At the ML-r2SCAN+rVV10 with HSE06 band edges level, orthorhombic ScGe(111) deposited on SnS(010) [Cmcm] (remark: this method failed a lab check) shows an n-type Schottky barrier of 0.09 eV. According to ML-HSE06 + spin-orbit coupling, Zn0.5Cd0.5Se/InAs0.125P0.875 on InP(001) (remark: this method failed a lab check) has a valence band offset Ev(Zn₀.₅Cd₀.₅Se) − Ev(InAs₀.₁₂₅P₀.₈₇₅) of -0.44 eV. According to ML-DD-RSH-CAM, a missing S atom (v_S) in Pb₂S₈Zr₃ [C2/m, No. 12] (remark: further charges may be stable) has a (0/+) CTL above the VBM of 1.72 eV. At the ML-r2SCAN with HSE06 band edges level, Ru substituting for Nb (Ru_Nb) in GaNbO₆Sr₂ [I4/m, No. 87] (remark: further charges may be stable) shows a (0/+) CTL above the VBM of 1.64 eV. According to ML-HSE, Pm on Sr's site in SrCuScSe3 [P21/m] (remark: further charges may be stable; 4f levels left out) has a (0/+) CTL above the VBM of 1.28 eV. At the ML-r2SCAN+rVV10 level, a neutral missing S atom (v_S) in HgLiS [C2/m, No. 12] (S-rich conditions) shows an E_f of 1.86 eV. At the ML-HSE level, F₆Fr₂Pu [C2/m, No. 12] shows a predicted VBM–CBM gap of 3.88 eV. According to ML-r2SCAN+rVV10 with HSE06 band edges, the Cu(111)–single-layer MoS₂ interface (remark: this method failed a lab check) has an n-type Schottky barrier of 0.50 eV. At the ML-r²SCAN level, B₄HfLi [P6/mmm, No. 191] shows a plasma frequency ωp of 4.60 eV. At the ML-r²SCAN level, the Sn/AlGaN₂(0001̄) contact shows a γ_int of 1.61 J m⁻². According to ML-r2SCAN+rVV10, La5Er2Mg3Cu3S15 [P3] has a mean linear CTE at 300 K of 11.7 ppm/K. According to ML-r2SCAN+rVV10, BBi₂CLa₂Y₃ [R3m, No. 160] has a ΔEf of -0.74 eV/atom. At the ML-r²SCAN level, the (100) surface of Hf8CAu4 [P-4m2] shows a surface formation energy of 2.03 J m⁻². According to ML-r2SCAN, quasi-harmonic to first order, Y2TiSi [P21/m] has a r2SCAN-calculated average linear thermal expansivity at T = 300 K of 9.2 ppm/K. According to ML-r2SCAN+rVV10, rhombohedral RbTmO₂(0001) on a tetragonal Mo₅Si₃(101) substrate (remark: this method failed a lab check) has a work of separation per unit area of 0.48 J m⁻². At the ML-r²SCAN level, the (100) face of FeLi₂Zn [Fm3̄m, No. 225] shows a WF of 3.06 eV.